{"formula": "monoclinic Cs2Al2O3(O2)", "sg": "Cm", "case": "(010) slab", "xc": "ML-DFT (r2SCAN)", "ionization potential [eV]": 3.79}
{"formula": "MgIn2GeN4", "sg": "I-4", "case": "(100) surface", "xc": "ML-r2SCAN+rVV10", "ionization potential [eV]": 4.98}
{"formula": "(010)-oriented triclinic Eu3CuO6 surface", "sg": "P-1", "xc": "ML-r2SCAN+U+rVV10", "ionization potential [eV]": 5.52}
{"formula": "(100)-oriented monoclinic Ag2TiO3 surface", "sg": "C2/m", "xc": "ML-DFT (r2SCAN)", "ionization potential [eV]": 5.45}
{"formula": "(111)-oriented tetragonal BaNb2O6 surface", "sg": "P4/m", "xc": "ML-r2SCAN+rVV10", "ionization potential [eV]": 6.36}
{"formula": "(11-20)-oriented rhombohedral Ga3SbO7 surface", "sg": "R3m", "xc": "ML-DFT (r2SCAN)", "ionization potential [eV]": 7.47}
{"formula": "(102)-oriented tetragonal ordered InSb0.75P0.25 surface", "sg": "I-42m", "xc": "ML-r2SCAN+rVV10", "ionization potential [eV]": 4.92}
{"formula": "HgS", "sg": "P42/mnm", "case": "(111) surface", "xc": "ML-DFT (r2SCAN)", "ionization potential [eV]": 5.72}
{"formula": "ScGa2AlS6", "sg": "C2/c", "case": "(011) surface", "xc": "ML-r2SCAN+rVV10", "ionization potential [eV]": 6.55}
{"formula": "(1-21)-oriented triclinic La12Sn5S28 surface", "sg": "P1", "xc": "ML-r2SCAN+rVV10", "ionization potential [eV]": 5.55}
{"formula": "(210)-oriented orthorhombic Ca4GdGa7O16 surface", "sg": "Pna2_1", "xc": "ML-DFT (r2SCAN)", "ionization potential [eV]": 5.72}
{"formula": "(110)-oriented tetragonal PoPr2Se4 surface", "sg": "I-42d", "xc": "ML-DFT (r2SCAN)", "remark": "4f levels left out", "ionization potential [eV]": 5.27}
{"formula": "CaAg2GeSe4", "sg": "I222", "case": "(101) surface", "xc": "ML-r2SCAN+rVV10", "ionization potential [eV]": 4.73}
{"formula": "(110)-oriented triclinic RaSrCuGe3O9 surface", "sg": "P1", "xc": "ML-DFT (r2SCAN)", "ionization potential [eV]": 5.58}
{"formula": "(011)-oriented orthorhombic AlSbO3 surface", "sg": "Pnma", "xc": "ML-DFT (r2SCAN)", "ionization potential [eV]": 5.64}
{"formula": "(001)-oriented monoclinic Al3BN4 surface", "sg": "Cm", "xc": "ML-DFT (r2SCAN)", "ionization potential [eV]": 5.84}
{"formula": "(11-3)-oriented monoclinic CrXeF6 surface", "sg": "P2_1/c", "xc": "ML-r2SCAN+U", "ionization potential [eV]": 8.59}
{"formula": "(100)-oriented orthorhombic Mg2SiSe4 surface", "sg": "Pnma", "xc": "ML-r2SCAN+rVV10", "ionization potential [eV]": 6.35}
{"formula": "(11-20)-oriented rhombohedral K4BaF6 surface", "sg": "R-3c", "xc": "ML-r2SCAN+rVV10", "ionization potential [eV]": 6.48}
{"formula": "IrAsSe", "sg": "Pmn21", "case": "(120) surface", "xc": "ML-DFT (r2SCAN)", "ionization potential [eV]": 5.15}
{"formula": "(10-11)-oriented hexagonal Cd2BeO3 surface", "sg": "P6_3/mcm", "xc": "ML-DFT (r2SCAN)", "ionization potential [eV]": 5.38}
{"formula": "(110)-oriented tetragonal RbTlSe2 surface", "sg": "I-42d", "xc": "ML-DFT (r2SCAN)", "ionization potential [eV]": 4.97}
{"formula": "(001)-oriented tetragonal Ba3Sc2O5F2 surface", "sg": "I4/mmm", "xc": "ML-DFT (r2SCAN)", "ionization potential [eV]": 3.63}
{"formula": "Mg3CuSi2O8", "sg": "R-3m", "case": "(01-12) surface", "xc": "ML-r2SCAN+U", "ionization potential [eV]": 6.53}
{"formula": "(110)-oriented monoclinic Zn2V2O7 surface", "sg": "C2/m", "xc": "ML-DFT (r2SCAN)", "ionization potential [eV]": 7.72}
{"formula": "(100)-oriented monoclinic K2ThSe3 surface", "sg": "C2/m", "xc": "ML-r2SCAN+rVV10", "ionization potential [eV]": 4.26}
{"formula": "Ag2ZnCl4", "sg": "I-42m", "case": "(114) surface", "xc": "ML-DFT (r2SCAN)", "ionization potential [eV]": 6.92}
{"formula": "(110)-oriented tetragonal Li2CuVS4 surface", "sg": "I-42m", "xc": "ML-r2SCAN+rVV10", "ionization potential [eV]": 5.56}
{"formula": "(010)-oriented monoclinic ZnWO4 surface", "sg": "C2/c", "xc": "ML-r2SCAN+rVV10", "ionization potential [eV]": 7.82}
{"formula": "(001)-oriented tetragonal Sr2CoO4 surface", "sg": "P4_122", "xc": "ML-DFT (r2SCAN)", "ionization potential [eV]": 3.49}
{"formula": "(010)-oriented orthorhombic Li5MgSbTe2 surface", "sg": "Imm2", "xc": "ML-r2SCAN+rVV10", "ionization potential [eV]": 4.32}
{"formula": "(01-12)-oriented rhombohedral CuGaO2 surface", "sg": "R-3m", "xc": "ML-DFT (r2SCAN)", "ionization potential [eV]": 4.95}